Estimates, from a fitted model

Columns: ML-estimated high-frequency dielectric constant; ML-estimated formation enthalpy [eV per atom]; ML-estimated band gap energy [eV]; ML-estimated atomic volume [Å³]
NaSn2CoF7 2.57, -2.4, 3.72, 15.3
S4Ta2O 9.5, -1.4, 1.26, 20
cadmium niobium lead oxide (CdNb<sub>2</sub>Pb<sub>3</sub>O<sub>9</sub>) 5.9, -2.0, 3.28, 14.2
Cu<sub>2</sub>ZnSnS<sub>2.09</sub>Se<sub>1.91</sub> 8.1, -0.53, 1.29, 21
CaSr3Ti4O12 5.3, -3.5, 3.28, 11.8
zirconium strontium copper oxide (Zr<sub>4</sub>SrCu<sub>3</sub>O<sub>12</sub>) 5.0, -2.9, 2.05, 11.5
yttrium hafnium oxide (Y<sub>0.5</sub>Hf<sub>0.5</sub>O<sub>1.9</sub>) 4.02, -3.9, 4.99, 12.9
terbium hafnium nitride (Tb<sub>3</sub>Hf<sub>3</sub>N<sub>7</sub>) 7.7, -1.9, 1.89, 13.6